# Output of a DFT surrogate for materials that may not exist

Task: estimate the ML-r2SCAN+U result for CaCoF36Ni3Y8 (C2/m).
Answer: Weiss temperature θ_W -7 K

Q: What does ML-r2SCAN+rVV10 shifted to the HSE06 gap give for As2S4Se2Sr3 (R-3m)?
A: The optical birefringence at 589 nm is 0.64.

Task: estimate the ML-r2SCAN result for B2PdRh4 (Ima2).
Answer: transverse speed of sound 2.56 km s⁻¹

Task: estimate the ML-r2SCAN result for Ag3In2Y (C2/m).
Answer: absorptive part of the interband relative permittivity at 0.75 eV 58

Q: What does ML-r2SCAN give for O6Sb2Sr (P2_13)?
A: The zero-point energy correction is 70.0 meV/atom.

Q: What does ML-r2SCAN give for Bi5CaPdRh (Imm2)?
A: The imaginary part of the dielectric constant at a wavelength of 633 nm is 23.0.

Q: What does ML-r2SCAN+rVV10 give for a Ba(110) coating on Y2Si2O7(110) (remark: this method failed a lab check)?
A: The adhesion work (no more than twice the surface energy of the metal) is 0.76 J/m2.

Q: What does ML-r2SCAN give for Sr2ScPd4Sn3 (I-4m2)?
A: The absorptive part of the interband relative permittivity at 0.75 eV is 41.8.

Task: estimate the ML-r2SCAN result for Cu6Ga5Zr3 (P-6m2) (remark: probably metallic, and in good metals electrons carry most of the heat).
Answer: minimal lattice thermal conductivity (k_min) 1.00 W/(m·K)

Task: estimate the ML-r2SCAN result for Au9Ga3Pd8Ti4 (C2/c).
Answer: daylight transmission at 10 nm thickness 18.1 %

Q: What does ML-r2SCAN+rVV10 give for orthorhombic Nb2B3(010) grown on hexagonal YB2(10-11)?
A: The Φ(Nb2B3) − Φ(YB2) is 0.85 eV.

Task: estimate the ML-r2SCAN+rVV10 shifted to the HSE06 gap result for ClH14NO3Si18 (P2_1).
Answer: limiting efficiency of a 0.5-micrometre-thick solar cell based on the direct absorption spectrum 6.9 %

Q: What does ML-r2SCAN+rVV10 give for P63/mmc Dy(0001) on Im-3m V(110)?
A: The Φ(Dy) − Φ(V) is -1.60 eV.

Task: estimate the ML-r2SCAN+rVV10 shifted to the HSE06 gap result for C11H11N9O3 (P-1).
Answer: photon energy hν at the 10 per micron onset of direct absorption 3.72 eV

Q: What does ML-r2SCAN give for Hf2Co3Zn2 (C2/m)?
A: The dip position in the reflection spectrum is 467 nm.

Q: What does ML-HSE06+SOC give for the Al0.5Ga0.5As0.5625Sb0.4375–InxAl1−xP (x = 0.75) heterointerface on GaAs(110)?
A: The predicted band gap E_g of Al0.5Ga0.5As0.5625Sb0.4375 is 1.00 eV.